Estimated by a model fitted to DFT

β-Si3N4, C substituting for Si beside substitutional C on the Si sublattice | ML-HSE06 (remark: shallow levels aren't counted) | location of ε(-1/-2) above the valence band edge: 3.8 eV
monoclinic HfO2, Lu_Hf substitutional defect with the N_i defect as its nearest neighbour | ML-HSE06 | energy released by the reaction Lu_Hf(-1) + N_i(+2) → Lu_Hf–N_i(+1): 0.8 eV